Estimates for ideal, clean interfaces

According to ML-r2SCAN+rVV10, CaZnF4(001) with a Cs2TeBr6(100) overlayer has a work of separation of 0.23 J/m². At the ML-r2SCAN+rVV10 level, Ca2SiO4(110) with a NaHF2(01-12) overlayer shows a work of separation of 0.73 J/m². At the ML-r2SCAN+rVV10 level, Ti3Ge(110) with a MnIr(110) overlayer shows a work of separation of 3.96 J/m². At the ML-r2SCAN+rVV10 level, Nb5B6(010) with a LaZn5(11-21) overlayer shows a work of separation of 3.33 J/m².